Surrogate-model predictions

estimated r²SCAN+rVV10 run on Cd(0001) on top of SiO2(0001) (quartz type) (remark: this method failed a lab check: a work of adhesion's change between two substrates) finished: work of separation = 0.23 J m⁻²
estimated r²SCAN+rVV10 run on orthorhombic Pd3S(001) on D88 Ti5Si3(10-10) finished: work of separation = 4.56 J m⁻²
estimated r²SCAN+rVV10 run on P4/mmm TiAl(101) on R-3m SnSb2Te4(0001) (remark: this method failed a lab check: work of separation) finished: work of separation = 1.25 J m⁻²
estimated r²SCAN+rVV10 run on monoclinic Nb2Se3(10-1) on scheelite-type SrZnF4(101) (remark: this method failed a lab check: work of separation) finished: work of separation = 0.69 J m⁻²
estimated r²SCAN+rVV10 run on cubic YZn(100) on face-centered cubic Ag(100) finished: work of separation = 2.35 J m⁻²
estimated r²SCAN+rVV10 run on Fm-3m Cu(110) on R-3m PdCoO2(01-12) finished: work of separation = 2.15 J m⁻²
estimated r²SCAN+rVV10 run on tetragonal BaTiO3(100) on double perovskite Ca3WO6(001) finished: work of separation = 2.94 J m⁻²
estimated r²SCAN+rVV10 run on Ni(001) on top of Ga2O3(11−20) (corundum type) (remark: this method failed a lab check: a work of adhesion's change between two substrates) finished: work of separation = 2.05 J m⁻²
estimated r²SCAN+rVV10 run on P-3m1 SiTe2(0001) on Fm-3m PbS(111) (remark: this method failed a lab check: work of separation) finished: work of separation = 0.23 J m⁻²
estimated r²SCAN+rVV10 run on antiperovskite Ti3InN(100) on hexagonal MoSe2(0001) (remark: this method failed a lab check: work of separation) finished: work of separation = 1.19 J m⁻²
estimated r²SCAN+rVV10 run on Fe(110) on top of Ti-terminated 211 MAX-type Ti2AlN(0001) (remark: this method has passed no lab check, and failed one on pairs that react) finished: work of separation = 5.2 J m⁻²
estimated r²SCAN+rVV10 run on trigonal MgCl2(0001) on ilmenite-type CaSnO3(0001) finished: work of separation = 0.29 J m⁻²
estimated r²SCAN+rVV10 run on orthorhombic YSi(111) on MoSi2-type TaNi2(112) finished: work of separation = 3.08 J m⁻²
estimated r²SCAN+rVV10 run on fcc Cu(110) on rock-salt PaAs(100) finished: work of separation = 2.21 J m⁻²
estimated r²SCAN+rVV10 run on α-Al(111) on orthorhombic V6Si5(110) finished: work of separation = 2.93 J m⁻²
estimated r²SCAN+rVV10 run on P63/mmc Mg(0001) on Cmcm ZrSi2(010) finished: work of separation = 2.2 J m⁻²